Surrogate-model predictions

{"compound": "h-BN", "space_group": "P63/mmc", "system": "one Ti atom in place of a host B atom paired with substitutional Si on the N site at nearest-neighbour distance", "method": "estimated HSE06", "remark": "shallow levels aren't counted", "transition level above valence band (+4/+3) [eV]": 0.13}
{"compound": "θ-Al2O3", "system": "fluorine on the oxygen site paired with a zinc atom occupying an aluminum site", "method": "surrogate HSE06", "remark": "shallow levels aren't counted", "location of ε(0/-2) above the valence band edge [eV]": 6.32}